At the ML-r2SCAN+rVV10 with HSE06 band edges level, a CaF2-type NiSi2(110) contact to cubic PoO2(111) (remark: this method failed a lab check) shows an electron Schottky barrier of -0.29 eV.

According to ML-DFT (r2SCAN), Y-Cu-Co amorphous alloy (39 at.% Cu and 16 at.% Co, balance Y) (remark: a learned potential made the glass) has a formation energy per atom (E_form) of -0.05 eV per atom.

According to ML-r2SCAN+rVV10 with HSE06 band edges, an α-Ga(111) contact to cubic In2O3(100) (remark: this method failed a lab check) has an electron Schottky barrier of -0.33 eV.

At the ML-DFT (r2SCAN) level, Sr4EuTa5Cu2O20 (No. 2) shows a G of 70 GPa.

At the ML-PBEsol + SOC level, intermetallic SrAgAl6 (No. 123) shows a ρ(300 K) of 16.2 micro-ohm cm.

At the ML-r2SCAN+rVV10 level, a-Se-Ag-S (29 at.% Ag and 4 at.% S, balance Se) (remark: a learned potential made the glass) shows a density (d) of 5.88 g/cm^3.

At the ML-HSE06 + SOC level, the junction between AlAs0.875P0.125 and ZnS0.25Te0.75 on a (001) MgSe0.3125Te0.6875 substrate (remark: this method failed a lab check) shows a valence band discontinuity ΔEv (positive if higher in AlAs0.875P0.125) of -0.03 eV.

According to ML-hybrid DFT (HSE06), RbCuAl(AsO4)2 (No. 99) has an estimated energy gap of 4.16 eV.

According to ML-r2SCAN+rVV10 with HSE06 band edges, bixbyite Dy2O3(110) on rhombohedral MgTiO3(01-12) (remark: 4f levels left out) has a valence band discontinuity ΔEv (positive if higher in Dy2O3) of 0.35 eV.

According to ML-r2SCAN+rVV10, amorphous Si59P17Al13Sr11 oxide (remark: a learned potential made the glass) has a formation energy per atom (E_form) of -2.95 eV per atom.

At the ML-DFT (r2SCAN) level, barium aluminum zinc fluoride (Ba7Al3ZnF27) (No. 8) shows an estimated energy gap of 0.59 eV.

At the ML model of the study of a defect (r2SCAN+rVV10, against HSE06's band edges) level, O on Se's site in AgMg2AlSe4 (Cm) (remark: further charges may be stable) shows a defect formation energy at mid-gap under the most favorable growth conditions of 1.50 eV.

At the ML-DFT (r2SCAN) level, the c-BN(001)–PtCoO2 interface shows a γ_int of -1.67 J/m².

At the ML-r2SCAN with HSE06's shift level, amorphous aluminum sodium silicon phosphorus oxide (Na/(Al+Na+Si+P) = 0.17, Si/(Al+Na+Si+P) = 0.11, P/(Al+Na+Si+P) = 0.1) (remark: a learned potential made the glass; this method failed a lab check) shows an estimated Eg (Tauc) of 5.89 eV.

According to ML-DFT (r2SCAN), Co4Ir (Imma) has a ρ(300 K) of 11.7 micro-ohm cm.

At the ML-DFT (r2SCAN) level, GdGaN2 (P212121) (remark: without LO-TO splitting) shows a highest Γ-point phonon frequency of 686 cm-1.

At the ML-DFT (r2SCAN) level, lanthanum scandium nitride (La2ScN3) (No. 71) shows a mh of 0.66 m_0.

At the ML-r2SCAN+rVV10 with HSE06 band edges level, single-layer HfSe2 contacted by IrTe2 (remark: this method failed a lab check) shows an electron Schottky barrier of 0.30 eV.

According to ML-r2SCAN with hybrid band edges, amorphous Zr0.7Si0.3O1.45N0.36 on monolayer WS2 (remark: a learned potential made the glass; this method failed a lab check) has a conduction band offset (Zr0.7Si0.3O1.45N0.36 relative to WS2) of 1.32 eV.

At the ML-r2SCAN+rVV10 level, amorphous Al61Si24La15 oxide (remark: a learned potential made the glass) shows a density (d) of 3.55 g/cm^3.

According to ML-r2SCAN+rVV10, P-4m2 AlInAs2(112) [zincblende (110)] on P213 ZrOS(110), fit 2 (remark: this method failed a lab check) has a work of interfacial separation of 1.11 J/m².

According to ML-HSE06 + SOC, the junction between Si0.09375Ge0.90625 and Al0.875Ga0.125P0.5625Sb0.4375 on a (001) GaAs substrate (remark: this method failed a lab check) has a conduction band discontinuity ΔEc (positive if higher in Al0.875Ga0.125P0.5625Sb0.4375) of -0.14 eV.

According to ML-r2SCAN with HSE06 band edges, the 6H-SiC(000-1)–Sc5Si3 interface (remark: this method failed a lab check) has an electron Schottky barrier of 0.94 eV.

According to ML-r2SCAN+rVV10, a K(110)/YOF(0001) stack (remark: this method failed a lab check) has a work of separation (WoS) of 0.20 J/m².

According to ML-r2SCAN+rVV10, GaC4N2H4Cl3 (No. 15) has a ΔHf of -0.45 eV per atom.

According to ML-DFT (r2SCAN), the NiZr/a-HfSiO4 interface (remark: a learned potential made the glass; this method failed a lab check) has an EWF of 3.94 eV.

According to ML-r2SCAN with hybrid band edges, the a-Ho0.9Sr0.1O1.45/GaN interface (remark: a learned potential made the glass; this method failed a lab check; 4f levels left out) has a conduction band offset (Ho0.9Sr0.1O1.45 relative to GaN) of 1.36 eV.

According to ML-r2SCAN+rVV10, a-Sb-Te-As (26 at.% Te and 11 at.% As, balance Sb) (remark: a learned potential made the glass) has a formation energy per atom (E_form) of 0.08 eV per atom.

At the ML-DFT (r2SCAN) level, thulium tungsten oxide (Tm6WO12) (No. 148) (remark: 4f levels left out) shows an estimated energy gap of 3.31 eV.

According to ML-DFT (r2SCAN), a neutral Pd vacancy in Ta2Pd2Cu15 (R-3m) (Pd-rich) has a ΔEf of 1.84 eV.

At the ML-hybrid DFT (HSE06) level, C on O's site in AuOCl (R-3) (remark: further charges may be stable) shows a (0/1−) charge transition level above the VBM of 2.19 eV.

According to ML-DFT (r2SCAN), calcium lead selenide (CaPb4Se5) (No. 166) (remark: without LO-TO splitting) has a highest Γ-point phonon frequency of 195 cm-1.